These notes report only estimates from a machine-learned model of what the named methods would give, not calculations or measurements. Some random noise has been added.

In ML-HSE06, the pairing energy (energy released on pairing) for neutral pair from neutral constituents associated with the (Zn_i–S_i) defect complex in diamond cubic Si (Fd-3m, No. 227) is 1.0 eV.
The ML-HSE06 value of the pairing energy (neutral defects, energy released on pairing) for Ni on C's site next to Sn on C's site in C (Fd-3m) is 2.11 eV.
According to ML-r2SCAN, the dopant segregation energy (positive if the dopant prefers the semiconductor interior to every interface site) for the Ru (hcp)/Si (111) interface with the Bi_Si substitutional defect (remark: an idealized interface) equals -0.8 eV.
For an interface holding sulfur at 0.20 monolayer coverage between Ag (111) and Ti5Si3 (10-10) (remark: not checked against measurements), ML-r2SCAN gives the relaxed film-substrate work of separation as 1.2 J m⁻².
[ML-r2SCAN] The dopant segregation energy (positive if the dopant prefers the semiconductor interior to every interface site) for interstitial silver where Au (fcc) meets Ge (110) (remark: an idealized interface) is -1.6 eV.
In ML-HSE06, the binding energy of the complex for neutral pair from neutral constituents (positive means attraction) associated with the Co–Fe complex (Co<sub>Ge</sub>–Fe<sub>Ge</sub>) in zincblende Si<sub>0.5</sub>Ge<sub>0.5</sub> (F-43m, atomically ordered alloy) is 0.5 eV.
Using ML-r2SCAN+rVV10, we find that the work of separation (relaxed, with the impurity staying on whichever surface gives the lower energy) for Cu (001)/Ti-ended TiB2 (0001) with 11.4 atoms of nitrogen per square nanometre between film and substrate (remark: this method has passed no lab check, and failed one on pairs that react) is 2.7 J m⁻².
Our ML-HSE06 estimate of the pair binding energy (positive = bound) for neutral defects for the (Si(O) + Ruᵢ) complex in rutile SnO₂ (P4₂/mnm, no. 136) is 2.64 eV.
For CuAu (101) on YB6 (111) with chlorine at 3.5 atoms per nm² between them (remark: this method has passed no lab check, and failed one on pairs that react), the work of separation expected from ML-r2SCAN+rVV10 is 0.43 J m⁻².
The ML-r2SCAN prediction for the segregation energy (dopant energy at the best interface site minus that inside the semiconductor) of aluminum at an interstitial site at the interface that Si (110) forms with HfGa3 (relaxed from COD 1522705) (remark: an idealized interface) is -2.17 eV.
For the dopant segregation energy (best interface site relative to the semiconductor interior, negative if the interface is preferred) of an interstitial scandium atom at the interface of Si (001) with an overlayer of ErLaO3 (remark: an idealized interface; a learned potential made the glass), ML-r2SCAN yields -5.4 eV.
Entry for the interface between Mo (110) and LaAlO3 (10-14) containing carbon impurities at 8.6e14 cm⁻² (remark: not checked against measurements): ML-r2SCAN work of separation after relaxation = 0.7 J m⁻².
